Estimates, from a fitted model

Table. ML-estimated enthalpy of formation [eV/atom].
Sc6Ga2Pd15O5, -1.37
Y8Na3S8, -1.96
Pt2Ti3, -0.78
LuTlO3 (Pnma), -2.33
CuTa2O6, -2.59
Fe9Te4, -0.07
AgGe, 0.09
Eu3FeI9, -1.47